According to ML-DFT-r2SCAN, a neutral Zn vacancy in Mn3ZnP (Pm-3m) (Zn-rich) has a formation enthalpy of 1.44 eV. According to ML-r2SCAN+rVV10, neutral V_H in Cl3H20IO14Te2 (C2/c) (H-rich growth conditions) has a formation enthalpy of 2.15 eV. At the ML-DFT-r2SCAN level, neutral V_Cr in Cr5Mo4Nb (P4/mmm) (Cr-rich growth conditions) shows a formation enthalpy of 2.29 eV. At the ML-r2SCAN+D4 level, neutral V_O in AlGeO (R-3m) (O-rich growth conditions) shows a formation enthalpy of 5.96 eV. According to ML-DFT-r2SCAN, neutral V_Fe in FeRaRh2 (Fm-3m) (Fe-rich growth conditions) has a formation enthalpy of 0.74 eV. At the ML-DFT-r2SCAN level, neutral V_Rh in Ce3RhZn5 (P-62m) (Rh-rich growth conditions) shows a formation enthalpy of 2.19 eV. According to ML-DFT-r2SCAN, neutral V_O in CaNb8O28Sn7 (C2) (O-rich growth conditions) has a formation enthalpy of 4.76 eV. According to ML-DFT-r2SCAN, neutral V_Ta in BCTa2 (Cmcm) (Ta-rich growth conditions) has a formation enthalpy of 3.76 eV. According to ML-r2SCAN+rVV10, neutral Vac_Rb in AgRb2S4V (Fddd) (Rb-rich growth conditions) has a formation enthalpy of 3.92 eV. At the ML-r2SCAN+rVV10 level, neutral V_Te in GeLi2Te3 (Imm2) (Te-rich growth conditions) shows a formation enthalpy of 0.94 eV. At the ML-DFT-r2SCAN level, neutral V_In in AlIn (R-3m) (In-rich growth conditions) shows a formation enthalpy of 0.38 eV. At the ML-DFT-r2SCAN level, neutral V_S in PtRh2S4 (Fd-3m) (S-rich growth conditions) shows a formation enthalpy of 2.26 eV. At the ML-DFT-r2SCAN level, neutral V_S in Cu2ZnSiS4 (CZSiS) (C2/c) (S-rich growth conditions) shows a formation enthalpy of 2.95 eV. According to ML-DFT-r2SCAN, neutral V_Al in AlGeSc (I41md) (Al-rich growth conditions) has a formation enthalpy of 0.11 eV. According to ML-r2SCAN+U, neutral V_Co in CoFe3In4O12 (P63/mmc) (Co-rich growth conditions) has a formation enthalpy of 5.75 eV. At the ML-DFT-r2SCAN level, a neutral Si vacancy in Hf3Co6Si10Mo (P-4m2) (Si-rich) shows a formation enthalpy of 1.30 eV. At the ML-DFT-r2SCAN level, neutral V_Sn in MgSn (Pm-3m) (Sn-rich growth conditions) shows a formation enthalpy of -0.19 eV. According to ML-DFT-r2SCAN, a neutral O vacancy in Al2SiO5 (C2/c) (O-rich) has a formation enthalpy of 6.57 eV. At the ML-DFT-r2SCAN level, a neutral O vacancy in Ba2Sc2O5 (Ima2) (O-rich) shows a formation enthalpy of 6.19 eV. At the ML-DFT-r2SCAN level, neutral V_O in La3OZn (Cmcm) (O-rich growth conditions) shows a formation enthalpy of 6.61 eV. At the ML-DFT-r2SCAN level, neutral V_Ag in Ag6O8SSi (I41/amd) (Ag-rich growth conditions) shows a formation enthalpy of 0.64 eV. At the ML-DFT-r2SCAN level, neutral V_Ta in S8Ta4Tl (P63/mmc) (Ta-rich growth conditions) shows a formation enthalpy of 5.07 eV. According to ML-DFT-r2SCAN, neutral V_C in C3Hf2Zr (P-3m1) (C-rich growth conditions) has a formation enthalpy of 1.14 eV. At the ML-r2SCAN+rVV10 level, neutral V_Se in LaSe4Sn2 (Cmcm) (Se-rich growth conditions) shows a formation enthalpy of 1.33 eV.